Task: estimate the ML-r²SCAN result for amorphous Al0.8Sc0.2O1.39N0.073 (remark: a learned potential made the glass).
Answer: estimated band gap (tail states included) 3.71 eV

Q: What does ML-HSE06 give for amorphous Ge41In8Se27Te24 (remark: a learned potential made the glass)?
A: The estimated band gap excluding tail states is 1.50 eV.

Q: What does ML-HSE06 give for amorphous Al80Mg14Si6 oxide (remark: a learned potential made the glass)?
A: The estimated band gap (tail states included) is 5.11 eV.

Task: estimate the ML-HSE06 result for amorphous Al0.54Si0.37Ta0.09O1.269N0.337 (remark: a learned potential made the glass).
Answer: estimated band gap (tail states included) 4.22 eV

Q: What does ML-HSE06 give for amorphous 67.5SiO2·32.5Y2O3 (remark: a learned potential made the glass)?
A: The estimated band gap (tail states included) is 5.70 eV.

Q: What does ML-r²SCAN give for amorphous 63.9SiO2·14.8Al2O3·17.8MgO·3.6Ta2O5 (remark: a learned potential made the glass)?
A: The estimated band gap (tail states included) is 4.26 eV.

Q: What does ML-HSE06 give for amorphous Se20As25S55 (remark: a learned potential made the glass)?
A: The estimated band gap excluding tail states is 2.62 eV.

Task: estimate the ML-HSE06 result for amorphous Ge24Te76 (remark: a learned potential made the glass).
Answer: estimated band gap excluding tail states 1.24 eV

Task: estimate the ML-HSE06 result for amorphous 34.6La2O3·49.6SiO2·12Al2O3·3.8Ta2O5 (remark: a learned potential made the glass).
Answer: estimated band gap (tail states included) 5.58 eV

Q: What does ML-HSE06 give for amorphous Si0.51Al0.49O1.32N0.29 (remark: a learned potential made the glass)?
A: The estimated band gap (tail states included) is 4.68 eV.

Task: estimate the ML-r2SCAN+D3 result for amorphous Ga15Ge27Se58 (remark: a learned potential made the glass).
Answer: estimated band gap excluding tail states 1.75 eV

Task: estimate the ML-HSE06 result for amorphous 52.3SiO2·16.3Ta2O5·31.4MgO (remark: a learned potential made the glass).
Answer: estimated band gap (tail states included) 5.09 eV

Q: What does ML-r2SCAN+D3 give for amorphous Ge17Sb12Se71 (remark: a learned potential made the glass)?
A: The estimated band gap excluding tail states is 1.61 eV.

Task: estimate the ML-r2SCAN+D3 result for amorphous Si11Sb4Te85 (remark: a learned potential made the glass).
Answer: estimated band gap excluding tail states 0.96 eV

Q: What does ML-HSE06 give for amorphous La0.47Si0.39Sr0.07Y0.07O1.313N0.232 (remark: a learned potential made the glass)?
A: The estimated band gap (tail states included) is 4.44 eV.

Task: estimate the ML-r²SCAN result for amorphous Si84Ti10Sc6 oxynitride with 24% N (remark: a learned potential made the glass).
Answer: estimated band gap (tail states included) 2.25 eV

Q: What does ML-r²SCAN give for amorphous Al0.69Y0.31O1.091N0.273 (remark: a learned potential made the glass)?
A: The estimated band gap (tail states included) is 3.29 eV.

Q: What does ML-r²SCAN give for amorphous Si0.45La0.33Ta0.22O1.034N0.607 (remark: a learned potential made the glass)?
A: The estimated band gap (tail states included) is 2.87 eV.

Task: estimate the ML-HSE06 result for amorphous 62.1SiO2·22.8Sc2O3·15.2Ta2O5 (remark: a learned potential made the glass).
Answer: estimated band gap (tail states included) 5.23 eV

Task: estimate the ML-r²SCAN result for amorphous Sb52Y44Al4 oxynitride with 23% N (remark: a learned potential made the glass).
Answer: estimated band gap (tail states included) 2.50 eV

Task: estimate the ML-HSE06 result for amorphous Al51Mg39Si10 oxide (remark: a learned potential made the glass).
Answer: estimated band gap (tail states included) 4.94 eV

Task: estimate the ML-HSE06 result for amorphous La52Al42Sc6 oxynitride with 21% N (remark: a learned potential made the glass).
Answer: estimated band gap (tail states included) 3.79 eV

Q: What does ML-HSE06 give for amorphous 40SiO2·35HfO2·25MgO (remark: a learned potential made the glass)?
A: The estimated band gap (tail states included) is 5.50 eV.

Q: What does ML-HSE06 give for amorphous Ga10Si4Sb16Se70 (remark: a learned potential made the glass)?
A: The estimated band gap excluding tail states is 1.75 eV.

Q: What does ML-r2SCAN+D3 give for amorphous Si26As7Se67 (remark: a learned potential made the glass)?
A: The estimated band gap excluding tail states is 2.24 eV.

Task: estimate the ML-r2SCAN+D3 result for amorphous Ge4As20Se10S66 (remark: a learned potential made the glass).
Answer: estimated band gap excluding tail states 2.14 eV

Q: What does ML-r²SCAN give for amorphous Sb54Mg29La17 oxynitride with 23% N (remark: a learned potential made the glass)?
A: The estimated band gap (tail states included) is 2.39 eV.

Task: estimate the ML-r²SCAN result for amorphous Si61Sr28Y11 oxide (remark: a learned potential made the glass).
Answer: estimated band gap (tail states included) 4.47 eV

Task: estimate the ML-r²SCAN result for amorphous Si0.68Ta0.32O1.571N0.393 (remark: a learned potential made the glass).
Answer: estimated band gap (tail states included) 2.64 eV

Task: estimate the ML-r2SCAN+D3 result for amorphous Ge15Ga3S45Te37 (remark: a learned potential made the glass).
Answer: estimated band gap excluding tail states 1.31 eV

Q: What does ML-r2SCAN+D3 give for amorphous As52Se32S16 (remark: a learned potential made the glass)?
A: The estimated band gap excluding tail states is 1.68 eV.

Q: What does ML-r2SCAN+D3 give for amorphous Ge30Sb21S49 (remark: a learned potential made the glass)?
A: The estimated band gap excluding tail states is 1.53 eV.